These calculated values have been blurred a little, so none is exact

| Compound | Symmetry | Case | Method | Result |
|---|---|---|---|---|
| 4H-SiC | - | carbon-on-silicon antisite defect next to magnesium on the silicon site | approximate hybrid DFT (HSE06) | pairing energy (> 0 is attractive) for C_Si× + Mg_Si′ ⇌ (C_Si–Mg_Si)′ 0.42 eV |
| polar orthorhombic HfO2 | Pca21 | scandium on the hafnium site next to titanium on the hafnium site | approximate hybrid DFT (HSE06) | pairing energy (> 0 is attractive) for neutral pair from neutral constituents 0.43 eV |
| α-Al2O3 | - | germanium on the aluminum site next to lanthanum on the aluminum site | approximate hybrid DFT (HSE06) | ε(-/+) − Ev 5.71 eV |
| beta-Ga2O3 | C2/m | iron on the gallium site next to lithium in an interstitial position | approximate hybrid DFT (HSE06) | ε(+/2+) − Ev 0.09 eV |
| Ga1 N1 | - | hydrogen in an interstitial position next to hydrogen in an interstitial position | approximate hybrid DFT (HSE06) | pairing energy (> 0 is attractive) for H_i′ + H_i• ⇌ (H_i–H_i)× 1.6 eV |
| Si | - | carbon at a substitutional site next to lithium in an interstitial position | approximate hybrid DFT (HSE06) | pairing energy (> 0 is attractive) for C_Si× + Li_i• ⇌ (C_Si–Li_i)• -0.17 eV |
| baddeleyite (ZrO2) | - | niobium on the zirconium site | approximate hybrid DFT (HSE06) | ε(0/+) − Ev 3.64 eV |
| Ga1 In1 O4 Zn1 | P2/m | fluorine on the oxygen site next to tin on the gallium site, long-range-ordered alloy | approximate hybrid DFT (HSE06) | pairing energy (> 0 is attractive) for F_O• + Sn_Ga• + 2 e⁻ ⇌ (F_O–Sn_Ga)× -0.33 eV |